# Neural-network predictions for possibly hypothetical materials (not calculations)

| compound | space group | case | theory | remark | transition level ε(+/0) measured from the VBM [eV] |
|---|---|---|---|---|---|
| Cu<sub>2</sub>CdGeSe<sub>2</sub>S<sub>2</sub> | C2 | In<sub>Cd</sub> | ML-HSE06 | further charges may be stable | 1.21 |
| Ca<sub>6</sub>HfO<sub>8</sub> | Fm-3m | Co<sub>Hf</sub> | ML-r2SCAN with HSE06 band edges | further charges may be stable | 1.24 |
| InAlN<sub>2</sub> | Cm | Cr<sub>In</sub> | ML-DD-RSH-CAM | further charges may be stable | 1.57 |
| Sr2GeO4 | Fddd | F on O's site | ML-HSE06 | further charges may be stable | 3.89 |
| GaAlO<sub>3</sub> | R32 | Cr<sub>Ga</sub> | ML-HSE06 | further charges may be stable | 1.41 |
| Sr2YSbO6 | P21/c | N on O's site | ML-r2SCAN with HSE06 band edges | further charges may be stable | 1.52 |
| SbInS<sub>3</sub> | Pnma | Zn<sub>In</sub> | ML-HSE06 | further charges may be stable | 0.45 |
| BiIn<sub>2</sub>Te<sub>4</sub> | P4/nnc | H<sub>i</sub> | ML-r2SCAN+rVV10 with HSE06 band edges | further charges may be stable | 0.93 |